| crystal | symmetry | system | method | remark | formation energy with Fermi level in mid gap [eV] |
|---|---|---|---|---|---|
| monoclinic SrSn₃S₄ (strontium tin sulfide) | Pm | substitutional Se on the S site (Se_S), at the chemical potential limit most favorable to the defect | ML-r²SCAN+rVV10 with HSE06 band edges | further charges may be stable | 0.07 |